Surrogate-model predictions

ML-HSE06 predicts that a nearest-neighbor pair of a V_La vacancy and iodine replacing an oxygen atom in A-La2O3 (remark: shallow levels aren't counted) has a thermodynamic +2/0 level above the valence band of 1.45 eV.